Predictions of a model fitted to DFT for real and hypothetical materials (not calculations).

1. R-3m LiCoO2(10-14) on P-3m1 CaZn2As2(0001): ML-r2SCAN+rVV10 with HSE06 band edges VBM of the film relative to the substrate -2.24 eV
2. t-HfO$_{2}$(001) covered by orthorhombic SrSnO$_{3}$(010), coincidence cell 2: ML-r2SCAN+rVV10 with HSE06 band edges VBM of the film relative to the substrate 0.91 eV
3. cubic MgS(100) covered by cubic HgF$_{2}$(100): ML-r2SCAN+rVV10 with HSE06 band edges VBM of the film relative to the substrate -1.43 eV
4. tetragonal Ca$_{2}$ZnN$_{2}$(001) covered by rhombohedral RbErS$_{2}$(0001): ML-r2SCAN+rVV10 with HSE06 band edges (remark: 4f levels left out) VBM of the film relative to the substrate 0.39 eV
5. monoclinic Y$_{2}$S$_{3}$(10-1) covered by quartz-type AlAsO$_{4}$(10-12): ML-r2SCAN+rVV10 with HSE06 band edges VBM of the film relative to the substrate -3.32 eV
6. cubic C(110) covered by hexagonal CdSe(10-10): ML-r2SCAN+rVV10 with HSE06 band edges VBM of the film relative to the substrate 0.31 eV
7. tetragonal SrO$_{2}$(001) covered by tetragonal ZnCN$_{2}$(110): ML-r2SCAN+rVV10 with HSE06 band edges VBM of the film relative to the substrate -0.55 eV
8. rhombohedral NaYS$_{2}$(10-14) covered by cubic SrO(100), coincidence cell 3: ML-r2SCAN+rVV10 with HSE06 band edges VBM of the film relative to the substrate -1.05 eV
9. monoclinic Al$_{2}$O$_{3}$(100) covered by tetragonal Ba$_{2}$CaWO$_{6}$(001): ML-r2SCAN+rVV10 with HSE06 band edges VBM of the film relative to the substrate 0.10 eV
10. cubic SiGe(110) covered by orthorhombic Ba$_{2}$ZnBi$_{2}$(010): ML-r2SCAN+rVV10 with HSE06 band edges VBM of the film relative to the substrate 0.24 eV
11. cubic SrTiO$_{3}$(110) covered by B1 CdO(100): ML-r2SCAN+rVV10 with HSE06 band edges VBM of the film relative to the substrate 0.10 eV
12. cubic perovskite RbCaF$_{3}$(100) covered by rhombohedral YOF(0001): ML-r2SCAN+rVV10 with HSE06 band edges VBM of the film relative to the substrate 2.27 eV
13. P63/mmc BN(0001) on R-3c Al2O3(11-23): ML-r2SCAN+rVV10 with HSE06 band edges VBM of the film relative to the substrate 0.17 eV
14. Pnma ScAlO3(110) on F-43m GaAs(110): ML-r2SCAN+rVV10 with HSE06 band edges VBM of the film relative to the substrate -3.47 eV
15. rhombohedral ZrCl$_{2}$(0001) covered by trigonal SnSe$_{2}$(0001): ML-r2SCAN+rVV10 with HSE06 band edges VBM of the film relative to the substrate -1.11 eV
16. cubic Bi$_{2}$Sn$_{2}$O$_{7}$(110) covered by cubic NaF(100): ML-r2SCAN+rVV10 with HSE06 band edges VBM of the film relative to the substrate -2.19 eV
17. tetragonal AcOBr(001) covered by cubic ZnSe(100): ML-r2SCAN+rVV10 with HSE06 band edges VBM of the film relative to the substrate 1.90 eV
18. trigonal ZrS$_{2}$(0001) covered by hexagonal Al$_{5}$C$_{3}$N(0001): ML-r2SCAN+rVV10 with HSE06 band edges VBM of the film relative to the substrate 0.96 eV
19. tetragonal Ba$_{2}$SnO$_{4}$(001) covered by hexagonal BaAgSb(0001): ML-r2SCAN+rVV10 with HSE06 band edges VBM of the film relative to the substrate 3.87 eV
20. trigonal InSiTe$_{3}$(0001) covered by cubic K$_{2}$Se(110): ML-r2SCAN+rVV10 with HSE06 band edges VBM of the film relative to the substrate 0.02 eV
21. wolframite-type ZnWO$_{4}$(110) covered by triclinic HfZrO$_{4}$(101) [baddeleyite (-101)]: ML-r2SCAN+rVV10 with HSE06 band edges VBM of the film relative to the substrate 0.57 eV
22. rhombohedral MnTiO$_{3}$(01-12) covered by cubic InSb(111)A: ML-r2SCAN+rVV10 with HSE06 band edges VBM of the film relative to the substrate 2.21 eV
23. hexagonal CdSe(10-10) covered by orthorhombic Na$_{2}$S$_{5}$(110), coincidence cell 2: ML-r2SCAN+rVV10 with HSE06 band edges VBM of the film relative to the substrate 0.00 eV
24. cubic Gd$_{3}$Ga$_{5}$O$_{12}$(110) covered by α-Li$_{2}$O(111): ML-r2SCAN+rVV10 with HSE06 band edges (remark: 4f levels left out) VBM of the film relative to the substrate 0.77 eV